Approximate values from a learned model (not simulated directly)

According to ML-r2SCAN, Ti4Al2CN (space group P-3m1) has a N(EF) of 0.453 per eV per atom.
According to ML-r2SCAN, In3Ga2Si3 (space group Imm2) has a N(EF) of 0.311 per eV per atom.